Mg3(VO4)2 (P-1) was studied in ML-r2SCAN, where its hole mass equals 6.0 m_e.